crystal	symmetry	method	remark	result
La2YIr4Ge3	P-4m2	ML-r2SCAN	-	elastic shear modulus 44.3 GPa
Al0.75Ga0.25As0.1875P0.625Sb0.1875/Al0.3125Ga0.6875As0.1875Sb0.8125, pseudomorphic on AlP(001)	-	ML-HSE06 + spin-orbit coupling	this method failed a lab check	electron barrier from Al0.75Ga0.25As0.1875P0.625Sb0.1875 into Al0.3125Ga0.6875As0.1875Sb0.8125 0.08 eV